Within ML-r2SCAN meta-GGA, TiZn3 on top of O-terminated diamond (111) is found to have an interface energy of -5.2 J/m². Ca1 Rh2 Sn2 [#129] was studied in ML-r2SCAN meta-GGA, where its plasma frequency equals 3.9 eV. Within ML-r2SCAN meta-GGA, a neutral missing Cr atom (VCr) in C3 Cr2 Gd2 [#12] (Cr-rich) is found to have a formation energy of 2.7 eV. F on O's site in Mg3WO6 [R-3] was studied in ML-r2SCAN with HSE06 band edges (remark: further charges may be stable), where its transition level above valence band (+1/0) equals 3.8 eV. Within ML-r2SCAN meta-GGA, Ni8 Rh1 S8 [#225] is found to have a plasma frequency of 2.6 eV. Se0.64As0.26Ga0.06Ge0.04 glass was studied in ML-r2SCAN+D3 (remark: a learned potential made the glass), where its formation energy equals -0.1 eV/atom. Within ML-r2SCAN+rVV10, Ba1 Cu2 Sb3 [#139] is found to have a mean linear thermal expansion at 300 K of 17 ppm/K. Within ML-r2SCAN meta-GGA, Ag35 La1 [#123] is found to have a shear modulus of 25 GPa. the junction between PbZrxSn1−xO3 (x = 0.5) and BaxPb1−xSnO3 (x = 0.5), pseudomorphic on Ba0.5Ca0.5Zr0.75Ti0.25O3(001) was studied in an ML model of a dielectric-dependent hybrid + spin-orbit coupling (remark: this method failed a lab check), where its hole barrier from the first layer into the second equals 0.7 eV. Within ML-r2SCAN meta-GGA, Al1 As2 Ba2 Bi1 Se9 Zn7 [#1] is found to have a formation energy of -1.0 eV per atom. The (01-12) surface of Zr4Nb2W3 [P-3m1] was studied in ML-r2SCAN meta-GGA, where its surface energy equals 2.2 J/m². The (11-20) face of ordered W0.5Mo0.5Te0.5Se1.5 [#187] was studied in ML-r2SCAN meta-GGA, where its ionization potential equals 4.9 eV. Within ML-BEEF-vdW, on RPBE's structures, the (11-21) face of Li1 Te6 Ti3 [#162] is found to have an adsorption energy of O by BEEF-vdW of -0.6 eV. Within ML-r2SCAN meta-GGA, F1 O3 Sc1 Sr2 [#166] (remark: without LO-TO splitting) is found to have a highest zone-center phonon frequency of 637 cm⁻¹. Within ML-r2SCAN+rVV10, the (1 0 0) face of ordered In0.5Al0.5P [#33] is found to have an ionization potential of 5.7 eV. A single La ↔ O site swap in Be1 La2 O4 [#14] (charge: 0) was studied in ML-r2SCAN meta-GGA, where its energy to exchange two nearby atoms equals 9.3 eV.